These calculated values have been blurred a little, so none is exact

We ran approximate HSE06 on a missing germanium atom beside arsenic substituting for silicon in zinc-blende SiGe (F-43m) (an ordered alloy) (remark: As_Si–v_Ge(0) can rearrange into a lower defect; v_Ge(-1) can rearrange into a lower defect) and found that its binding energy of the complex formed via As_Si(+1) + v_Ge(-1) → As_Si–v_Ge(0) is 1.15 eV.

We ran approximate HSE06 on aluminum in place of one gallium atom next to fluorine at an oxygen site in beta-Ga2O3 and found that its binding energy (positive if they attract) (Fermi level at mid-gap) is 0.25 eV.

We ran approximate HSE06 on substitutional C on the S site in the first coordination shell of one O atom in place of a host S atom in 2H-WS2 and found that its binding energy (positive if they attract) (C_S(-2) + O_S(0) → C_S–O_S(-2)) is -0.23 eV.

When a complex of Al replacing a Zr atom and a Sc_Hf substitution in HfZrO4 (Pc) (an ordered alloy) is calculated with approximate HSE06 (remark: the host may rearrange around Al_Zr–Sc_Hf(0); Al_Zr–Sc_Hf can rearrange into a lower defect), the binding energy, neutral complex from neutral partners is 0.86 eV.

We ran approximate HSE06 on a complex of an empty P lattice site and the Se_P substitutional defect at nearest-neighbour separation in zinc-blende InP (F-43m) and found that its binding energy evaluated at the valence band's top is -0.6 eV.

When a complex of germanium in place of one silicon atom and a chlorine atom at an interstitial site in diamond cubic Si is calculated with approximate HSE06, the binding energy for Ge_Si(0) + Cl_i(+1) → Ge_Si–Cl_i(+1) is 0.15 eV.

When a single C atom replacing N with B at a site normally held by Al as its nearest neighbour in wurtzite AlN is calculated with approximate HSE06, the neutral-state association energy is 0.34 eV.

We ran approximate HSE06 on N on Ge's site next to Sn on Ge's site in diamond-cubic Ge (Fd-3m) and found that its E_B (neutral) is 0.61 eV.